Cd5P2I4 (Cm) was studied in ML-r²SCAN+rVV10 and r²SCAN, where its h⁺ polaron eff. mass equals 1.3 m0.

Al3 Ba4 Br15 H1 P1 (No. 2) was studied in ML-DFT-r2SCAN, where its h⁺ polaron eff. mass equals 11 m0.

Within ML-r²SCAN+rVV10 and r²SCAN, Ba2 K2 Pb1 Se4 (No. 2) is found to have a h⁺ polaron eff. mass of 5 m0.

CoGaAs2 (I-42d) was studied in ML-DFT-r2SCAN, where its h⁺ polaron eff. mass equals 0.4 m0.

BiNaS2 (Pnma) was studied in ML-r²SCAN+rVV10 and r²SCAN, where its h⁺ polaron eff. mass equals 2.3 m0.

YAlO2Te (Cmc21) was studied in ML-DFT-r2SCAN, where its h⁺ polaron eff. mass equals 1.0 m0.

Within ML-DFT-r2SCAN, La1 O3 Sc1 (No. 62) is found to have a h⁺ polaron eff. mass of 5 m0.

La9Ge2Te3O13 (R-3) was studied in ML-DFT-r2SCAN, where its h⁺ polaron eff. mass equals 5 m0.

Within ML-DFT-r2SCAN, S2 Se1 Zn3 (No. 119) is found to have a h⁺ polaron eff. mass of 0.8 m0.

Ga4 Lu4 O11 (No. 1) was studied in ML-DFT-r2SCAN, where its h⁺ polaron eff. mass equals 4 m0.

Within ML-DFT-r2SCAN, Na8 Nb1 P11 (No. 142) is found to have a h⁺ polaron eff. mass of 3.3 m0.

Within ML-DFT-r2SCAN, Zn3Ti2GeN6 (Cm) is found to have a h⁺ polaron eff. mass of 1.5 m0.

Within ML-DFT-r2SCAN, Al1 As1 Nd2 S3 (No. 107) is found to have a h⁺ polaron eff. mass of 0.6 m0.

K2 O2 S4 Sr2 U1 (No. 2) was studied in ML-DFT-r2SCAN, where its h⁺ polaron eff. mass equals 8 m0.

Within ML-r²SCAN+rVV10 and r²SCAN, Y3SbS6 (Cmc21) is found to have a h⁺ polaron eff. mass of 1.6 m0.

Within ML-DFT-r2SCAN, Cd3Se2S (Cc) is found to have a h⁺ polaron eff. mass of 0.8 m0.

Within ML-r²SCAN+rVV10 and r²SCAN, Bi1 F1 O1 (No. 62) is found to have a h⁺ polaron eff. mass of 6 m0.

Within ML-DFT-r2SCAN, Cu1 P1 S1 (No. 62) is found to have a h⁺ polaron eff. mass of 0.5 m0.

Within ML-DFT-r2SCAN, Sm2Sn2O7 (Fd-3m) is found to have a h⁺ polaron eff. mass of 5 m0.

Within ML-r²SCAN+rVV10 and r²SCAN, Al1 Cd1 In1 Se3 Te1 (No. 23) is found to have a h⁺ polaron eff. mass of 0.7 m0.

Within ML-DFT-r2SCAN, SrC6N8 (Imm2) is found to have a h⁺ polaron eff. mass of 12 m0.

Within ML-r²SCAN+rVV10 and r²SCAN, AgAl5Se8 (P-42m) is found to have a h⁺ polaron eff. mass of 2.1 m0.

NdNO4 (P21/c) was studied in ML-DFT-r2SCAN, where its h⁺ polaron eff. mass equals 13 m0.

Ge1 S1 (No. 62) was studied in ML-r²SCAN+rVV10 and r²SCAN, where its h⁺ polaron eff. mass equals 0.9 m0.